Sc2RuAuC (space group P4/mmm, tetragonal); ML-DFT-r2SCAN; estimated energy gap: 0.00 eV
Sr3AsN (space group Pm-3m), at 300 K; ML-r²SCAN+rVV10; kL (no isotope scattering): 2.18 W m⁻¹ K⁻¹
Mn3Cu electrode on a-SiO2; ML-DFT-r2SCAN (remark: a learned potential made the glass; this method failed a lab check); effective work function (EWF): 4.15 eV
C9H9BN6O3 (space group P6_3/m, hexagonal); ML-DFT-r2SCAN; average lattice thermal conductivity κL at 300 K without isotope scattering (Boltzmann transport equation, r2SCAN): 1.57 W m⁻¹ K⁻¹
Zn(0001)/B-type pentoxide-structured Nb2O5(100); ML-r²SCAN+rVV10 with HSE06 band edges; electron barrier height: 0.30 eV
Si0.31Ta0.3Al0.24La0.15Ox glass; ML-DFT-HSE06 (remark: a learned potential made the glass); estimated band gap Eg including band-tail states: 5.19 eV
InWO3 (space group R-3, rhombohedral), Va_O center, in the growth that favours it most; ML-r²SCAN with HSE06 band edges (remark: further charges may be stable); defect formation energy at mid-gap: 1.87 eV
TiN(001) on BaSO4(001) (baryte structure); ML-r²SCAN+rVV10 (remark: this method failed a lab check); work of separation W_sep: 0.53 J/m²